Estimates for ideal, clean interfaces

Task: estimate the ML-r2SCAN+rVV10 result for P4/nmm ThOTe(001) on P-3m1 BaMg2Sb2(0001).
Answer: W_sep 0.42 J m-2

Task: estimate the ML-r2SCAN+rVV10 result for Pm-3m SrHg(110) on I41/amd Mo2N(001).
Answer: W_sep 1.85 J m-2